ML estimates for real and hypothetical materials (not calculations).

ML-r2SCAN meta-GGA predicts that amorphous As20Ge26Te54 (remark: a learned potential made the glass) has a static dielectric constant of 23.2. ML-HSE06+SOC gives GaAsP (18.75% P)/In0.1875Al0.25Ga0.5625As0.4375P0.5625, (001) orientation, at the in-plane lattice constant of InP (remark: this method failed a lab check) an electron barrier from the first layer into the second of 0.32 eV. ML-r2SCAN meta-GGA predicts that LiLuF4 (Ccc2) (remark: without LO-TO splitting) has a highest zone-center phonon of 545 cm-1. ML-r2SCAN meta-GGA gives hexagonal SrSnSi3O9 (P-6c2) a mean linear thermal expansion at 300 K of 2.4 ppm/K. ML-r2SCAN meta-GGA predicts that triclinic RbScBr4 (P-1) has a mean lattice thermal conductivity with one isotope of each element at 300 K by the Boltzmann equation in r2SCAN of 0.37 W/(m K). ML-r2SCAN meta-GGA predicts that cubic Cs2Zn2Be3F12 (P213) has an electronic permittivity by r2SCAN of 2.09. ML-r2SCAN meta-GGA predicts that the (310) surface of SrMg8In4 (Cmc21) has a surface energy of 0.66 J/m2. an ML model of a dielectric-dependent hybrid+SOC gives PbZr0.25Sn0.75O3/Ba0.5Sr0.5Zr0.25Hf0.75O3, (001) orientation, at the in-plane lattice constant of KNbO3 (remark: this method failed a lab check) an electron barrier from the first layer into the second of 1.61 eV. ML-r2SCAN meta-GGA gives orthorhombic RaHfSe3(130) (Cmcm) an adsorption energy of H by r2SCAN of 0.85 eV. ML-r2SCAN with hybrid band edges gives amorphous Ti0.8Ta0.2O2.1 on InAlAs2 (remark: a learned potential made the glass; this method failed a lab check) an electron barrier of 0.50 eV. ML-HSE06+SOC gives In0.625Al0.375As0.3125Sb0.6875/HgMgTe (43.75% Hg), (110) orientation, at the in-plane lattice constant of Cd0.375Mg0.625Te (remark: this method failed a lab check) an electron barrier from the first layer into the second of 0.45 eV. ML-r2SCAN+rVV10 predicts that monoclinic CuSnBi3P2S3(30-1) (C2) has an ionization potential of 4.56 eV. ML-r2SCAN+rVV10 with HSE06 band edges predicts that the F-43m CdTe(110)/Fmmm Na2Sb3(011) heterojunction has a valence offset (film less substrate) of -0.83 eV. ML-r2SCAN meta-GGA predicts that monoclinic Ca8Au2Zn (Cm) has a predicted band gap of 0.00 eV. ML-r2SCAN meta-GGA gives orthorhombic SrCaB6Cl24 (Pmc21) (remark: without LO-TO splitting) a highest zone-center phonon of 939 cm-1. ML-r2SCAN meta-GGA predicts that tetragonal Ca3Po2O7(100) (I4/mmm) has an ionization potential of 4.29 eV.